formula; symmetry; functional; hyperbolic window width [eV]
Sc3Mg3Ag8; Immm; ML-r2SCAN; 0.000
Rh3PdAl3; Fmmm, No. 69; ML-r2SCAN; 0.000
GaAu3La2; Pmm2, No. 25; ML-r2SCAN; 0.000
RhMgLaGe2; I-4m2, No. 119; ML-r2SCAN; 0.000
Co4YBa3; P4/mmm, No. 123; ML-r2SCAN; 0.000
GaZnAu6Sr2; C2/m, No. 12; ML-r2SCAN; 0.000
Pd5Ga4In2; P-6c2, No. 188; ML-r2SCAN; 0.000
CaMn5Ga7; Imm2; ML-r2SCAN; 0.000
Rh2CuCa8; C2/m, No. 12; ML-r2SCAN; 0.000
RhSr2Ge; R3m, No. 160; ML-r2SCAN+rVV10; 0.218
V2C; I4/mcm, No. 140; ML-r2SCAN; 0.000
Al4AuPd3Ca2; P-4m2, No. 115; ML-r2SCAN; 0.000
AgSc2TbN; P4/mmm, No. 123; ML-r2SCAN; 0.000
Pt5NiLa2; Cmcm, No. 63; ML-r2SCAN; 0.000
Cu6Ga2In3Ca2Sr; R-3m, No. 166; ML-r2SCAN; 0.000
Ag3La2Si; Pmm2, No. 25; ML-r2SCAN; 0.000
BaY3Ta4SiSn3; I-42m, No. 121; ML-r2SCAN; 0.000
Pd8BiGa11Sc15; C2/m, No. 12; ML-r2SCAN; 0.000
Ir10CaMg; Pmmm, No. 47; ML-r2SCAN; 0.000
InPd6Y2B; C2/m, No. 12; ML-r2SCAN; 0.000
La6ZnAl2; Immm; ML-r2SCAN; 0.000
Pd2YP2; P4/nmm, No. 129; ML-r2SCAN; 0.000
MoY3Ti; Cm, No. 8; ML-r2SCAN; 0.000
Ga2Cu2Er; I4/mmm, No. 139; ML-r2SCAN; 0.000